Estimates for ideal, clean interfaces

1. Ag2SeO4 (011) covered by Zn2SnO4 (010) [spinel (110)]: ML-r²SCAN+rVV10 interface separation energy 1.25 J m-2
2. Co2Si (101) covered by HgIn (10-14): ML-r²SCAN+rVV10 interface separation energy 2.35 J m-2
3. LaPb3 (100) covered by V3Sb (111): ML-r²SCAN+rVV10 interface separation energy 2.19 J m-2
4. InP (100) covered by Cu3Au (100): ML-r²SCAN+rVV10 (remark: this method failed a lab check: work of separation) interface separation energy 2.62 J m-2
5. Pnma MoGe2(001) on P4/nmm Ba2OTe(001): ML-r²SCAN+rVV10 (remark: this method failed a lab check: work of separation) interface separation energy 0.69 J m-2
6. P63/mmc C(0001) on P63/mmc BaAgP(0001): ML-r²SCAN+rVV10 (remark: this method failed a lab check: work of separation) interface separation energy 0.53 J m-2
7. Imm2 Cu2SnTe3(101) on P42/nmc HfO2(101): ML-r²SCAN+rVV10 (remark: this method failed a lab check: work of separation) interface separation energy 0.63 J m-2
8. Bi2Te2Se (0001) covered by AuSn (0001): ML-r²SCAN+rVV10 (remark: this method failed a lab check: work of separation) interface separation energy 0.81 J m-2
9. YScO3 (001) covered by BaMgF4 (010): ML-r²SCAN+rVV10 interface separation energy 1.16 J m-2
10. Mg (10-11) covered by Ti5Te4 (100): ML-r²SCAN+rVV10 interface separation energy 0.6 J m-2
11. cubic CdSe (110) covered by cubic TaN (100): ML-r²SCAN+rVV10 (remark: this method failed a lab check: work of separation) interface separation energy 1 J m-2
12. LaCu2 (10-10) covered by Sb2Te (0001): ML-r²SCAN+rVV10 interface separation energy 2.18 J m-2
13. Ni3Si (110) covered by PtCoO2 (0001): ML-r²SCAN+rVV10 interface separation energy 5.64 J m-2
14. Na3OCl (110) covered by Ar (100): ML-r²SCAN+rVV10 interface separation energy 0.15 J m-2
15. TaC (100) covered by Cu2SnTe3 (010): ML-r²SCAN+rVV10 interface separation energy 0.79 J m-2
16. CuInSe2 (101) covered by YSF (0001): ML-r²SCAN+rVV10 interface separation energy 0.47 J m-2